Crystal & Space group & Method & Largest principal value of ω_p [eV] \\
\hline
Fe5Ag3 intermetallic & Cmmm & ML-r2SCAN & 6.14 \\
Ti2CoGa3 intermetallic & P63/mmc & ML-r2SCAN & 2.52 \\
ScAg2Zn10 intermetallic & Fmmm & ML-r2SCAN & 5.95 \\
barium indium germanide (BaIn2Ge2) & P-3m1 & ML-r2SCAN & 1.52 \\
calcium europium manganese oxide (Ca3EuMn2O8) & P4mm & ML-r2SCAN+U & 2.08 \\
TmCuCd & P-62m & ML-r2SCAN & 5.67 \\
Y2HfMnSn4 intermetallic & P21/m & ML-r2SCAN & 2.50 \\
PtGa4Ge & P4/mmm & ML-r2SCAN & 6.43 \\